# Values estimated by a neural network for known or invented materials

Task: estimate the ML-r2SCAN+rVV10 result for rock salt-structured NaCl (001) covered by Bi (0001) (remark: this method failed a lab check).
Answer: work of separation 0.21 J/m²

Task: estimate the ML-DFT-r2SCAN result for crystalline MoNi on amorphous Al2O3 with 7 O/nm² between them (remark: a learned potential made the glass; this method failed a lab check).
Answer: effective work function 5.32 eV

Q: What does ML-DFT-r2SCAN give for Na4Sc3US8 [P-6m2]?
A: The bulk modulus is 54 GPa.

Task: estimate the ML-r2SCAN+rVV10 with HSE06 band edges result for γ-LiAlO2-structured LiAlO2 (100) covered by Re (0001).
Answer: electron barrier 2.42 eV

Q: What does ML-r2SCAN+rVV10 give for the barium selenide (21-30) surface [P6_3mc]?
A: The surface energy is 0.51 J/m2.

Task: estimate the ML-DFT-r2SCAN result for amorphous SiO2/HfO2 with an oxide layer of 75% Sc and 25% P (remark: a learned potential made the glass; this method failed a lab check; the HfO2 is largely crystalline).
Answer: threshold shift -0.200 V

Task: estimate the ML-r2SCAN+rVV10 result for Rb2SnCl3 [C2/c].
Answer: electron effective mass 0.98 m_e

Q: What does ML-DFT-r2SCAN give for the (001) surface of RbCuZnS2 [Cmme]?
A: The surface energy is 0.31 J/m2.

Task: estimate the ML-r2SCAN+rVV10 result for the LaDySb2 (110) surface [P2_1/m].
Answer: work function 3.92 eV

Q: What does ML-DFT-r2SCAN give for K3AgPb2O6 [C2/m]?
A: The electron effective mass is 0.38 m_e.

Q: What does ML-DFT-HSE06 give for PdPt31S32 [Immm]?
A: The predicted band gap is 1.19 eV.

Q: What does ML-r2SCAN+rVV10 give for K2RbLi6Ac3As4P2 [P-1]?
A: The formation energy is -1.06 eV/atom.